Predictions of a model fitted to DFT for possibly hypothetical materials (not calculations):

ordered BaTe₁.₅S₀.₅ (space group P1), at 300 K by ML-r2SCAN+rVV10 -> heat capacity weighted anharmonic linewidth percent of frequency 3.36
O3 Ru1 Se3 Sn1 Tl2 (space group P1), at 300 K by ML-r2SCAN+U -> heat capacity weighted anharmonic linewidth percent of frequency 4.97
Ca5 Hf2 N6 (space group C2/m), at 300 K by ML-DFT-r2SCAN -> heat capacity weighted anharmonic linewidth percent of frequency 2.57
Ca1 Ge1 N7 Si3 Yb1 (space group P6₃mc), at 300 K by ML-DFT-r2SCAN -> heat capacity weighted anharmonic linewidth percent of frequency 1.19
ordered Cs₀.₅Na₀.₅ReO₄ (space group P3̄m1), at 300 K by ML-DFT-r2SCAN -> heat capacity weighted anharmonic linewidth percent of frequency 7.76
Rb1 S2 Tm1 (space group R3̄m), at 300 K by ML-r2SCAN+rVV10 -> heat capacity weighted anharmonic linewidth percent of frequency 1.41
Al1 As1 F6 (space group R3̄), at 300 K by ML-DFT-r2SCAN -> heat capacity weighted anharmonic linewidth percent of frequency 5.26
Ag1 Be2 In1 O4 (space group I4̄2m), at 300 K by ML-r2SCAN+rVV10 -> heat capacity weighted anharmonic linewidth percent of frequency 1.89
Br4 Nb1 Rb1 S1 (space group P4/n), at 300 K by ML-DFT-r2SCAN -> heat capacity weighted anharmonic linewidth percent of frequency 5.80
Ca1 F8 Pm2 (space group C2/m), at 300 K by ML-DFT-r2SCAN -> heat capacity weighted anharmonic linewidth percent of frequency 4.41
Ca2Mg2P2O (space group I4/mmm), at 300 K by ML-DFT-r2SCAN -> heat capacity weighted anharmonic linewidth percent of frequency 1.51
PdSnSe3 (space group C2/m), at 300 K by ML-r2SCAN+rVV10 -> heat capacity weighted anharmonic linewidth percent of frequency 1.08
Al11 N1 S15 (space group P1), at 300 K by ML-DFT-r2SCAN -> heat capacity weighted anharmonic linewidth percent of frequency 1.04
Ge3 O7 Zn1 (space group R3̄), at 300 K by ML-r2SCAN+U -> heat capacity weighted anharmonic linewidth percent of frequency 1.52
Al2 K4 O5 (space group P2₁/c), at 300 K by ML-r2SCAN+U -> heat capacity weighted anharmonic linewidth percent of frequency 4.56
NiMn2Hf3(PO4)6 (space group R3), at 300 K by ML-r2SCAN+U -> heat capacity weighted anharmonic linewidth percent of frequency 3.58
ordered Hg₀.₂₅Zn₀.₇₅SiAs₂ (space group P4̄), at 300 K by ML-DFT-r2SCAN -> heat capacity weighted anharmonic linewidth percent of frequency 0.73
Ca1 Ga1 Mn2 O6 (space group P1), at 300 K by ML-r2SCAN+U -> heat capacity weighted anharmonic linewidth percent of frequency 1.92
Ca3 Fe3 Mn7 O24 Sb3 (space group P3), at 300 K by ML-r2SCAN+U -> heat capacity weighted anharmonic linewidth percent of frequency 2.83
Ga4 Li1 O8 V1 (space group C2/m), at 300 K by ML-r2SCAN+U -> heat capacity weighted anharmonic linewidth percent of frequency 1.42
Cs1 O6 Os1 W1 (space group Imma), at 300 K by ML-DFT-r2SCAN -> heat capacity weighted anharmonic linewidth percent of frequency 2.48
Cd2 O8 Te3 (space group C2/c), at 300 K by ML-DFT-r2SCAN -> heat capacity weighted anharmonic linewidth percent of frequency 4.26
Cr2 F3 O7 U1 (space group P1), at 300 K by ML-r2SCAN+rVV10 -> heat capacity weighted anharmonic linewidth percent of frequency 4.46
Ba20Al11Te34NO (space group C2/c), at 300 K by ML-DFT-r2SCAN -> heat capacity weighted anharmonic linewidth percent of frequency 2.70
Cu1 O8 Sr2 Ta2 (space group P1̄), at 300 K by ML-DFT-r2SCAN -> heat capacity weighted anharmonic linewidth percent of frequency 2.72
Ag6 Mn1 Na2 Te11 Zr3 (space group P1̄), at 300 K by ML-r2SCAN+rVV10 -> heat capacity weighted anharmonic linewidth percent of frequency 7.25
Sr3Cd3Te3PSe4 (space group Cmm2), at 300 K by ML-r2SCAN+rVV10 -> heat capacity weighted anharmonic linewidth percent of frequency 3.93
Y2B3H15 (space group Fm-3c), at 300 K by ML-DFT-r2SCAN -> heat capacity weighted anharmonic linewidth percent of frequency 4.49
As1 K1 Li1 O4 Rb1 (space group P1), at 300 K by ML-DFT-r2SCAN -> heat capacity weighted anharmonic linewidth percent of frequency 6.27
As4 In4 Se1 Zn1 (space group R3m), at 300 K by ML-r2SCAN+rVV10 -> heat capacity weighted anharmonic linewidth percent of frequency 1.54
Cu2 Ga1 Na3 O6 (space group C2/m), at 300 K by ML-DFT-r2SCAN -> heat capacity weighted anharmonic linewidth percent of frequency 1.50
Cs1 Mn1 Se3 Y1 (space group C2/m), at 300 K by ML-r2SCAN+rVV10 -> heat capacity weighted anharmonic linewidth percent of frequency 1.78